To the reader: each result here is what a machine-learned model estimates the named functional would give, not a calculation or measurement. Some random noise has been added.

For the Pdᵢ-Na(Si) associate in Si, the binding energy for neutral defects (isolated defects minus complex) at the estimated HSE06 hybrid DFT level of theory is 2.6 eV.
Density functional theory with estimated HSE06 hybrid DFT puts the association energy (> 0 is attractive) for neutral pair from neutral constituents for a Sc–Co defect pair (Sc(i)–Co(Ge)) in zinc-blende SiGe (compositionally ordered alloy) at 1.83 eV.
The estimated HSE06 hybrid DFT prediction for the Eb (neutral pair from neutral constituents, energy cost of separating the pair) of boron on a lattice site next to scandium on a lattice site (B_Si–Sc_Si) in elemental silicon is 0.8 eV.
Estimated trapping energy (energy released when the neutral cluster binds one more neutral interstitial) for an extra titanium atom between lattice sites added to a vacancy whose nearest neighbours include four P in diamond cubic Si (estimated HSE06 hybrid DFT): 2.13 eV.
Evaluating the association energy (neutral pair from neutral constituents, positive = bound) for substitutional Cr neighboring an interstitial Co atom in Si-I with estimated HSE06 hybrid DFT gives 1.70 eV.
For the gallium-niobium pair (Ga_Ge–Nb_i) in zincblende GeSi (an ordered alloy), the binding energy (positive if they attract) (between neutral defects) at the estimated HSE06 hybrid DFT level of theory is 1.4 eV.
Note on the dopant-decorated vacancy Te3NV in elemental silicon: total association energy (energy released when the vacancy and all dopants come together, all species neutral) with estimated HSE06 hybrid DFT is 10.53 eV.
Density functional theory with estimated HSE06 hybrid DFT puts the trapping energy (energy released when the neutral cluster binds one more neutral interstitial) for an interstitial ruthenium atom added to a complex of one vacancy and three Se on adjoining lattice sites in Si at 1.3 eV.
Property: pair binding energy (> 0 is attractive) for neutral defects; system: a scandium interstitial adjacent to sulfur substituting for silicon in zinc-blende SiGe (an ordered alloy); estimated HSE06 hybrid DFT value: 1.97 eV.
For a system consisting of the Ba–Ni complex (BaGe–NiGe) in zinc-blende Si<sub>0.5</sub>Ge<sub>0.5</sub> (ordered alloy), the estimated HSE06 hybrid DFT pairing energy (positive means attraction) for neutral pair from neutral constituents is 1.06 eV.
If you need the E_bind (neutral defects, > 0 is attractive) for Ti on Ge's site next to interstitial vanadium in diamond-cubic Ge (Fd-3m), estimated HSE06 hybrid DFT gives about 1.7 eV.
The estimated HSE06 hybrid DFT prediction for the total binding energy of a dopant-vacancy complex of composition NSi3V in Ge (remark: all defects neutral) is 1.15 eV.
For a vacancy with one Be and three In on neighbouring lattice sites in Si, the total complex binding energy (summed formation energies of the neutral constituents minus that of the neutral cluster) expected from estimated HSE06 hybrid DFT is 6.7 eV.
For the vacancy-dopant cluster Be2In2V in Si (silicon), we find the estimated HSE06 hybrid DFT total binding energy (energy released on assembling the neutral cluster from isolated neutral defects) to be about 6.51 eV.
Property: interstitial binding energy (relative to the existing neutral cluster and a distant neutral interstitial, positive if bound); system: the dopant-decorated vacancy In2V in diamond cubic Si after capturing the nitrogen interstitial; estimated HSE06 hybrid DFT value: about 4.0 eV.
Result for Be on Si's site next to interstitial Co in diamond cubic Si (Fd-3m), estimated HSE06 hybrid DFT level, Eb for neutral defects (energy cost of separating the pair): about 2.3 eV.
The entry for a selenium–molybdenum defect pair (SeSi–MoSi) in Si-I records the estimated HSE06 hybrid DFT binding energy (positive if they attract) (between neutral defects) as about 2.01 eV.
The estimated HSE06 hybrid DFT functional places the overall binding energy for a dopant-vacancy complex of composition SnIn3V in elemental silicon (remark: all defects neutral) at 6.3 eV.
